Output of a DFT surrogate for materials that may not exist (not first-principles results).

Compound, Space group, Functional, Remark, Result
Sr2Zr2AgHgAs2O16, C2/m, ML-r²SCAN, -, bulk modulus 94 GPa
a-Ge0.24Si0.19Te0.57, -, ML-r2SCAN+rVV10, a learned potential made the glass, Young's modulus 22.9 GPa